Estimates for ideal, clean interfaces

a cubic InP(110)/cubic ZnAl2S4(110) stack was studied in ML-predicted r²SCAN+rVV10, where its work of separation equals 0.6 J/m².